Estimates for ideal, clean interfaces

rhombohedral KTbS2 (10-14) on a hexagonal MoSe2 (0001) substrate | ML-predicted r2SCAN+rVV10 | work of separation (WoS) 0.29 J m-2
TiAl (101) on top of IrO2 (101) (rutile structure) | ML-predicted r2SCAN+rVV10 (remark: this method has passed no lab check, and failed one on pairs that react) | interfacial cleavage energy 5.21 J m-2
P63/mmc Al5C3N(0001) on Fm-3m K2PtCl6(111) | ML-predicted r2SCAN+rVV10 | work of separation (WoS) 0.61 J m-2
Im-3m W(111) on Fm-3m YB12(100) | ML-predicted r2SCAN+rVV10 | work of separation (WoS) 5.22 J m-2
tetragonal TiAlN2 (001) [rock salt (100)] on an α2-Ti3Al (0001) substrate | ML-predicted r2SCAN+rVV10 | work of separation (WoS) 3.03 J m-2
tetragonal CuAl2 (101) on a tetragonal YSi2 (101) substrate | ML-predicted r2SCAN+rVV10 | work of separation (WoS) 1.95 J m-2
fcc Cu (111) on a rhombohedral RbHoSe2 (0001) substrate | ML-predicted r2SCAN+rVV10 (remark: this method failed a lab check: work of separation) | work of separation (WoS) 0.34 J m-2
Ag (111) on top of SnO (001) (litharge structure) | ML-predicted r2SCAN+rVV10 (remark: this method failed a lab check: a work of adhesion's change between two substrates) | interfacial cleavage energy 0.89 J m-2
P-6m2 NbN(10-10) on P-3m1 NiTe2(0001) | ML-predicted r2SCAN+rVV10 | work of separation (WoS) 0.49 J m-2
α-BaCu2S2 (001) on an orthorhombic MoO3 (100) substrate | ML-predicted r2SCAN+rVV10 | work of separation (WoS) 0.88 J m-2
P42/mnm CoGa3(111) on Cmmm BiTi8O7(010) | ML-predicted r2SCAN+rVV10 | work of separation (WoS) 1.61 J m-2
Fd-3m ZrMo2(111) on P6322 Ni3N(0001) | ML-predicted r2SCAN+rVV10 | work of separation (WoS) 5.27 J m-2
cubic ZnFe2O4 (100) on a cubic PbS (100) substrate | ML-predicted r2SCAN+rVV10 | work of separation (WoS) 1.26 J m-2
Pnma Cr3C(010) on Pmmn TaNi3(100) | ML-predicted r2SCAN+rVV10 | work of separation (WoS) 5.58 J m-2
orthorhombic NbB (111) on an orthorhombic PtSi (100) substrate | ML-predicted r2SCAN+rVV10 | work of separation (WoS) 3.62 J m-2
tetragonal Ti5Se4 (100) on a hcp Os (10-10) substrate | ML-predicted r2SCAN+rVV10 | work of separation (WoS) 2.73 J m-2
CsCl-type LiTl (100) on a hexagonal MoSe2 (0001) substrate | ML-predicted r2SCAN+rVV10 (remark: this method failed a lab check: work of separation) | work of separation (WoS) 0.92 J m-2
Fm-3m Al(111) on R-3m Ti5Al2C3(0001) | ML-predicted r2SCAN+rVV10 | work of separation (WoS) 3.69 J m-2
β-PbF2 (111) on a monoclinic ZrS3 (001) substrate | ML-predicted r2SCAN+rVV10 | work of separation (WoS) 0.29 J m-2
Cr (110) on top of S-ended Ti2SC (0001) (211 MAX structure) | ML-predicted r2SCAN+rVV10 (remark: this method has passed no lab check, and failed one on pairs that react) | interfacial cleavage energy 2.77 J m-2
tetragonal MoO2 (100) on a rhombohedral AgScO2 (11-20) substrate | ML-predicted r2SCAN+rVV10 (remark: this method failed a lab check: work of separation) | work of separation (WoS) 0.85 J m-2
A15 Nb3Au (100) on a CsCl-type TlCl (100) substrate | ML-predicted r2SCAN+rVV10 (remark: this method failed a lab check: work of separation) | work of separation (WoS) 1.14 J m-2
cubic TiIr3 (100) on a rhombohedral Sr2NI (10-11) substrate | ML-predicted r2SCAN+rVV10 (remark: this method failed a lab check: work of separation) | work of separation (WoS) 1.29 J m-2
orthorhombic CuTe (001) on a tetragonal Dy2O2Te (101) substrate | ML-predicted r2SCAN+rVV10 (remark: this method failed a lab check: work of separation) | work of separation (WoS) 0.39 J m-2
cubic SrTiO3 (100) on a cubic InSb (110) substrate | ML-predicted r2SCAN+rVV10 | work of separation (WoS) 0.46 J m-2
orthorhombic NiGe (001) on a cubic YZn (100) substrate | ML-predicted r2SCAN+rVV10 | work of separation (WoS) 3.04 J m-2
P63/mmc Ti2InN(0001) on Fm-3m LaS(100) | ML-predicted r2SCAN+rVV10 | work of separation (WoS) 1.97 J m-2
cubic Mo3Si (100) on a β-In2S3 (001) substrate | ML-predicted r2SCAN+rVV10 (remark: this method failed a lab check: work of separation) | work of separation (WoS) 2.19 J m-2
orthorhombic Ag3Sn (100) on an orthorhombic Cu3Ge (100) substrate | ML-predicted r2SCAN+rVV10 | work of separation (WoS) 1.92 J m-2
orthorhombic MgGeN2 (010) on a tetragonal Bi2O2Se (101) substrate | ML-predicted r2SCAN+rVV10 | work of separation (WoS) 0.77 J m-2
fcc Th (100) on an antiperovskite K3AuO (100) substrate | ML-predicted r2SCAN+rVV10 (remark: this method failed a lab check: work of separation) | work of separation (WoS) 0.85 J m-2
P63/mmc Ru(0001) on R-3m Th3N4(0001) | ML-predicted r2SCAN+rVV10 (remark: this method failed a lab check: work of separation) | work of separation (WoS) 2.1 J m-2